## B2 HoRh(110)/zinc-blende AlSb(100) stack, lattice match 2
ML-r2SCAN+rVV10 results
shortest distance across: 2.4 Å

## R3m NiS(02-21) on I4/mmm SnF4(001)
ML-r2SCAN+rVV10 results
shortest distance across: 2.2 Å

## hexagonal YGa₂(0001)/cubic InAs(110) stack
ML-r2SCAN+rVV10 results
shortest distance across: 2.8 Å

## MAX-phase V₂GaC(0001)/zircon-type ZrSiO₄(110) stack
ML-r2SCAN+rVV10 results
shortest distance across: 2.0 Å